Output of a DFT surrogate for possibly hypothetical materials (not first-principles results)

crystal	space group	system	functional	result
orthorhombic copper scandium gallium selenide (Cu₂ScGaSe₅)	Cmc2₁, No. 36	-	ML-DD-r2SCANH	estimated E_gap 0.37 eV
face-centered cubic Rh	-	dilute-limit Ga incorporation	ML-DFT-r2SCAN	solution enthalpy referenced to the pure solute element -1.23 eV